Estimates from a network trained on simulations for materials that may not exist (not simulated directly).

Task: estimate the ML-r2SCAN+rVV10 result for glassy B-Al-O-N (cation ratio B:Al = 70:30, N/(N+O) = 0.4) (remark: a learned potential made the glass).
Answer: density 2.34 g/cm³

Q: What does ML-r2SCAN meta-GGA give for amorphous Al66Y34 (remark: a learned potential made the glass)?
A: The density is 3.83 g/cm³.

Task: estimate the ML-r2SCAN+rVV10 result for glassy In–As–B–Te (12 at.% In, 35 at.% As, 34 at.% B and 19 at.% Te) (remark: a learned potential made the glass).
Answer: density 5.08 g/cm³

Task: estimate the ML-r2SCAN+rVV10 result for glassy AlSiTiOx (Al:Si:Ti = 61:27:12) (remark: a learned potential made the glass).
Answer: density 2.99 g/cm³

Task: estimate the ML-r2SCAN+rVV10 result for glassy ZrNbTaOx (Zr:Nb:Ta = 54:25:21) (remark: a learned potential made the glass).
Answer: density 5.81 g/cm³

Q: What does ML-r2SCAN+rVV10 give for glassy ZnMgInOx (Zn:Mg:In = 56:26:18) (remark: a learned potential made the glass)?
A: The density is 5.24 g/cm³.

Q: What does ML-r2SCAN+rVV10 give for amorphous Mo31Y27La21Hf21 oxide (remark: a learned potential made the glass)?
A: The density is 6.39 g/cm³.

Task: estimate the ML-r2SCAN+rVV10 result for glassy TiKHfOx (Ti:K:Hf = 72:17:11) (remark: a learned potential made the glass).
Answer: density 4.38 g/cm³

Q: What does ML-r2SCAN+rVV10 give for glassy AlPScBOx (Al:P:Sc:B = 76:11:9:4) (remark: a learned potential made the glass)?
A: The density is 3.06 g/cm³.

Task: estimate the ML-r2SCAN meta-GGA result for non-crystalline Al–Ta–B (70 at.% Al, 5 at.% Ta and 25 at.% B) (remark: a learned potential made the glass).
Answer: density 4.00 g/cm³

Task: estimate the ML-r2SCAN+rVV10 result for glassy silicon zirconium oxide (Zr/(Si+Zr) = 0.26) (remark: a learned potential made the glass).
Answer: density 2.91 g/cm³

Q: What does ML-r2SCAN+rVV10 give for glassy La-Zr-O-N (cation ratio La:Zr = 79:21, N/(N+O) = 0.18) (remark: a learned potential made the glass)?
A: The density is 6.03 g/cm³.

Task: estimate the ML-r2SCAN+rVV10 result for glassy Ge–As–Se (48 at.% Ge, 22 at.% As and 30 at.% Se) (remark: a learned potential made the glass).
Answer: density 4.89 g/cm³

Q: What does ML-r2SCAN meta-GGA give for amorphous Zr75Al25 (remark: a learned potential made the glass)?
A: The density is 5.81 g/cm³.

Task: estimate the ML-r2SCAN+rVV10 result for glassy titanium zirconium oxide (Ti0.81Zr0.19O2) (remark: a learned potential made the glass).
Answer: density 4.27 g/cm³

Q: What does ML-r2SCAN+rVV10 give for glassy SiBaOx (Si:Ba = 79:21) (remark: a learned potential made the glass)?
A: The density is 3.10 g/cm³.

Task: estimate the ML-r2SCAN meta-GGA result for amorphous Hf90B10 (remark: a learned potential made the glass).
Answer: density 13.25 g/cm³

Task: estimate the ML-r2SCAN+rVV10 result for amorphous Si50Al50 oxide (remark: a learned potential made the glass).
Answer: density 2.58 g/cm³

Q: What does ML-r2SCAN meta-GGA give for non-crystalline Y–Co–B (93 at.% Y, 3 at.% Co and 4 at.% B) (remark: a learned potential made the glass)?
A: The density is 4.59 g/cm³.

Task: estimate the ML-r2SCAN+rVV10 result for glassy HfNbSiOx (Hf:Nb:Si = 74:22:4) (remark: a learned potential made the glass).
Answer: density 8.00 g/cm³

Q: What does ML-r2SCAN+rVV10 give for amorphous Cu79Zr18Al3 oxynitride with 47% N (remark: a learned potential made the glass)?
A: The density is 5.50 g/cm³.

Q: What does ML-r2SCAN meta-GGA give for amorphous W64Si17P19 (remark: a learned potential made the glass)?
A: The density is 14.23 g/cm³.

Q: What does ML-r2SCAN+rVV10 give for amorphous Ge63As11Se26 (remark: a learned potential made the glass)?
A: The density is 4.98 g/cm³.

Task: estimate the ML-r2SCAN+rVV10 result for glassy Si–Te–Se (23 at.% Si, 54 at.% Te and 23 at.% Se) (remark: a learned potential made the glass).
Answer: density 4.44 g/cm³

Q: What does ML-r2SCAN+rVV10 give for glassy TiLaBiPbOx (Ti:La:Bi:Pb = 52:29:13:6) (remark: a learned potential made the glass)?
A: The density is 5.79 g/cm³.

Q: What does ML-r2SCAN+rVV10 give for glassy tin hafnium oxide (Hf/(Sn+Hf) = 0.31) (remark: a learned potential made the glass)?
A: The density is 7.43 g/cm³.

Q: What does ML-r2SCAN+rVV10 give for glassy P–Te (42 at.% P and 58 at.% Te) (remark: a learned potential made the glass)?
A: The density is 4.82 g/cm³.

Q: What does ML-r2SCAN+rVV10 give for amorphous Ta91Zr9 oxide (remark: a learned potential made the glass)?
A: The density is 7.37 g/cm³.

Q: What does ML-r2SCAN+rVV10 give for glassy Si-Ba-Al-Ca-O-N (cation ratio Si:Ba:Al:Ca = 51:23:15:11, N/(N+O) = 0.23) (remark: a learned potential made the glass)?
A: The density is 3.58 g/cm³.

Task: estimate the ML-r2SCAN meta-GGA result for non-crystalline Co–Fe–Nb–B (79 at.% Co, 11 at.% Fe, 5 at.% Nb and 5 at.% B) (remark: a learned potential made the glass).
Answer: density 8.64 g/cm³

Task: estimate the ML-r2SCAN+rVV10 result for amorphous Ge24Zn18Te58 (remark: a learned potential made the glass).
Answer: density 5.40 g/cm³

Q: What does ML-r2SCAN+rVV10 give for glassy Si-Zr-O-N (cation ratio Si:Zr = 61:39, N/(N+O) = 0.91) (remark: a learned potential made the glass)?
A: The density is 4.15 g/cm³.